Estimated by a model fitted to DFT

Formula, Functional, Remark, Work of interfacial separation [J m-2]
TbTe (100) [Fm-3m] on top of ZrGeO₄ (001) [I4₁/a], ML-predicted r2SCAN+rVV10, this method failed a lab check: work of separation, 1.18
LiCl (100) [Fm-3m] on top of InF₃ (10-11) [R-3c], ML-predicted r2SCAN+rVV10, -, 0.63